formula; symmetry; functional; compressional wave velocity [km s⁻¹]
K₃CoSe₂; #62; ML-r2SCAN; 3.34